Estimates for ideal, clean interfaces

Task: estimate the surrogate r2SCAN+rVV10 result for a Pt3Sn(111)/Y2Si2O7(111) stack (remark: this method failed a lab check: a work of adhesion's change between two substrates).
Answer: work of separation 0.9 J/m2

Task: estimate the surrogate r2SCAN+rVV10 result for P63/mmc Re(10-10) on P63/mmc Ta2AlC(0001).
Answer: work of separation 6.1 J/m2

Q: What does surrogate r2SCAN+rVV10 give for TbHg(110) (Pm-3m) on IrGe(001) (Pnma)?
A: The work of separation is 2.8 J/m2.

Task: estimate the surrogate r2SCAN+rVV10 result for LaPd3(100) (Pm-3m) on Ba2ZnO3(001) (C2/c) (remark: this method failed a lab check: work of separation).
Answer: work of separation 1.1 J/m2

Q: What does surrogate r2SCAN+rVV10 give for TbMg(100) (Pm-3m) on Si(100) (Fd-3m) (remark: this method failed a lab check: work of separation)?
A: The work of separation is 3.5 J/m2.

Q: What does surrogate r2SCAN+rVV10 give for Pnma SrRuO3(100) on Fm-3m Co2MnSi(110)?
A: The work of separation is 2.5 J/m2.

Task: estimate the surrogate r2SCAN+rVV10 result for HgIn(01-12) (R-3m) on RbTbS2(10-14) (R-3m) (remark: this method failed a lab check: work of separation).
Answer: work of separation 0.6 J/m2

Q: What does surrogate r2SCAN+rVV10 give for Pm-3m TiRe(100) on P4/mmm CuAu(101)?
A: The work of separation is 3.6 J/m2.

Q: What does surrogate r2SCAN+rVV10 give for Zn(0001) (P6_3/mmc) on YSi2(101) (I4_1/amd)?
A: The work of separation is 1.7 J/m2.

Q: What does surrogate r2SCAN+rVV10 give for C(0001) (P6_3/mmc) on Th2N2Te(102) (I4/mmm) (remark: this method failed a lab check: work of separation)?
A: The work of separation is 0.4 J/m2.

Task: estimate the surrogate r2SCAN+rVV10 result for Sn(110) (I4_1/amd) on Ti2AlC(0001) (P6_3/mmc).
Answer: work of separation 3.3 J/m2

Task: estimate the surrogate r2SCAN+rVV10 result for ThIr5(0001) (P6/mmm) on Y2BiO2(001) (I4/mmm).
Answer: work of separation 3.6 J/m2

Task: estimate the surrogate r2SCAN+rVV10 result for MoTe2(001) (P2_1/m) on Fe3Al2Si3(001) (P-1) (remark: this method failed a lab check: work of separation).
Answer: work of separation 1.2 J/m2

Q: What does surrogate r2SCAN+rVV10 give for Pt(100) (Fm-3m) on ZrAl3(001) (I4/mmm)?
A: The work of separation is 6.6 J/m2.

Task: estimate the surrogate r2SCAN+rVV10 result for Ti2AlN(0001) (P6_3/mmc) on Pt2Si(101) (I4/mmm).
Answer: work of separation 4.4 J/m2

Q: What does surrogate r2SCAN+rVV10 give for BaO2(001) (I4/mmm) on CaZnF4(001) (I4_1/a)?
A: The work of separation is 0.7 J/m2.

Task: estimate the surrogate r2SCAN+rVV10 result for Cd(0001) (P6_3/mmc) on Ti5Al2C3(0001) (R-3m).
Answer: work of separation 3.2 J/m2

Task: estimate the surrogate r2SCAN+rVV10 result for Cu2ZnGeS4(001) (I-42m) on KF(100) (Fm-3m).
Answer: work of separation 0.4 J/m2

Q: What does surrogate r2SCAN+rVV10 give for NbSe3(001) (P2_1/m) on CrSb(0001) (P6_3/mmc)?
A: The work of separation is 1.7 J/m2.

Q: What does surrogate r2SCAN+rVV10 give for YZn(111) (Pm-3m) on Pd13Te3(111) (Fd-3m)?
A: The work of separation is 4.2 J/m2.

Task: estimate the surrogate r2SCAN+rVV10 result for a Pd(001)/Si-terminated Mo5Si3(110) stack (remark: this method has passed no lab check, and failed one on pairs that react).
Answer: work of separation 4.1 J/m2

Q: What does surrogate r2SCAN+rVV10 give for Ir(001) on MgSiN2(100) (β-NaFeO2 structure) (remark: this method failed its lab check)?
A: The work of separation is 2.9 J/m2.

Q: What does surrogate r2SCAN+rVV10 give for Fm-3m KF(100) on I4/mmm Ba3In2O6(001)?
A: The work of separation is 0.4 J/m2.

Q: What does surrogate r2SCAN+rVV10 give for P2/c MgWO4(010) on I41/a BaAu2O4(110)?
A: The work of separation is 0.7 J/m2.